Approximate values from a learned model for possibly hypothetical materials (not simulated directly)

When Mo(110) on LiGaO2(010) (β-NaFeO2 structure) is calculated with ML-r2SCAN+rVV10 with HSE06 band edges, the electron barrier is 1.04 eV.
When Bi(0001) on ZnTiO3(0001) (ilmenite structure) is calculated with ML-r2SCAN+rVV10 with HSE06 band edges, the electron barrier is 2.25 eV.
We ran ML-r2SCAN+rVV10 with HSE06 band edges on strontium stannate (001) covered by titanium aluminide (101) and found that its electron barrier is -0.28 eV.
When ZrO2-terminated barium zirconate (001) covered by ruthenium(0001) is calculated with ML-r2SCAN+rVV10 with HSE06 band edges, the electron barrier is 1.79 eV.
We ran ML-r2SCAN+rVV10 with HSE06 band edges on Pb(111) on SiO2(001) (α-cristobalite structure) and found that its electron barrier is 3.27 eV.
We ran ML-r2SCAN+rVV10 with HSE06 band edges on Sn-terminated strontium stannate (010) covered by CuPd(110) and found that its electron barrier is 1.27 eV.
We ran ML-r2SCAN+rVV10 with HSE06 band edges on sodium chloride (110) covered by iridium(001) and found that its electron barrier is 2.85 eV.
When BaO-terminated barium zirconate (001) covered by zinc(0001) is calculated with ML-r2SCAN+rVV10 with HSE06 band edges, the electron barrier is 1.56 eV.
We ran ML-r2SCAN+rVV10 with HSE06 band edges on Cu(111) on Ga2O3(11−20) (corundum structure) and found that its electron barrier is 0.82 eV.
We ran ML-r2SCAN+rVV10 with HSE06 band edges on sodium oxide (111) covered by potassium(110) and found that its electron barrier is 1.03 eV.
When rutile-structured titanium dioxide (101) covered by sodium(110) is calculated with ML-r2SCAN+rVV10 with HSE06 band edges, the electron barrier is 0.20 eV.
When vanadium pentoxide (001) covered by iridium(111) is calculated with ML-r2SCAN+rVV10 with HSE06 band edges, the electron barrier is 0.47 eV.
When Sr-terminated strontium zirconate (010) covered by lithium(110) is calculated with ML-r2SCAN+rVV10 with HSE06 band edges, the electron barrier is 0.99 eV.
We ran ML-r2SCAN+rVV10 with HSE06 band edges on YLF(101) covered by antimony(0001) and found that its electron barrier is 4.47 eV.
We ran ML-r2SCAN+rVV10 with HSE06 band edges on potassium chloride (001) covered by barium(110) and found that its electron barrier is 0.77 eV.
We ran ML-r2SCAN+rVV10 with HSE06 band edges on yttrium orthovanadate (110) covered by copper(001) and found that its electron barrier is 0.32 eV.
We ran ML-r2SCAN+rVV10 with HSE06 band edges on molybdenum trioxide (100) covered by nickel monoaluminide (110) and found that its electron barrier is 0.31 eV.
When beryllium aluminate (100) covered by sodium(110) is calculated with ML-r2SCAN+rVV10 with HSE06 band edges, the electron barrier is 3.86 eV.
We ran ML-r2SCAN+rVV10 with HSE06 band edges on Na(110) on ZrO2(210) (polar orthorhombic hafnia structure) and found that its electron barrier is 0.85 eV.
When bismuth oxychloride (001) covered by tungsten(110) is calculated with ML-r2SCAN+rVV10 with HSE06 band edges, the electron barrier is -0.11 eV.
We ran ML-r2SCAN+rVV10 with HSE06 band edges on sodium tantalate (010) covered by iron(110) and found that its electron barrier is 0.16 eV.
We ran ML-r2SCAN+rVV10 with HSE06 band edges on barium tungstate (001) covered by chromium(110) and found that its electron barrier is 1.50 eV.
When diamond-structured carbon(110) covered by magnesium(0001) is calculated with ML-r2SCAN+rVV10 with HSE06 band edges, the electron barrier is 4.11 eV.
When Pt3Sn(111) on Si-ended La2SiO5(010) (X1 oxyorthosilicate structure) is calculated with ML-r2SCAN+rVV10 with HSE06 band edges, the electron barrier is 2.92 eV.
When Pd(111) on WO3(001) (monoclinic tungsten trioxide structure) is calculated with ML-r2SCAN+rVV10 with HSE06 band edges, the electron barrier is 0.35 eV.
We ran ML-r2SCAN+rVV10 with HSE06 band edges on SrO-terminated strontium titanate (001) covered by silver(001) and found that its electron barrier is 1.35 eV.
When potassium chloride (110) covered by scandium trialuminide (111) is calculated with ML-r2SCAN+rVV10 with HSE06 band edges, the electron barrier is 2.35 eV.
We ran ML-r2SCAN+rVV10 with HSE06 band edges on magnesium oxide (110) covered by ruthenium(0001) and found that its electron barrier is 3.14 eV.
We ran ML-r2SCAN+rVV10 with HSE06 band edges on potassium chloride (110) covered by nickel(001) and found that its electron barrier is 2.26 eV.
When magnesium tungstate (−111) covered by iron(110) is calculated with ML-r2SCAN+rVV10 with HSE06 band edges, the electron barrier is 0.85 eV.
We ran ML-r2SCAN+rVV10 with HSE06 band edges on calcium carbonate (10−14) covered by indium(101) and found that its electron barrier is 3.27 eV.
When TiN(001) on YVO4(110) (zircon structure) is calculated with ML-r2SCAN+rVV10 with HSE06 band edges, the electron barrier is 0.21 eV.